Formula	Space group	Case	Functional	Result
orthorhombic Ag6 Hg21 K2 Na4	Imm2	-	ML-r²SCAN	estimated band gap 0.00 eV
orthorhombic As1 Cr1 Li1 O1	Pmma	Li/As site exchange, charge: 0	ML-r²SCAN	energy to exchange two nearby atoms 2.03 eV